A fitted model's guesses (not first-principles results).

ML-r²SCAN+rVV10 run on cubic ZnS(110) covered by MgBr2(0001), lattice match 3 (remark: this method failed a lab check) finished: W_sep = 0.18 J m⁻²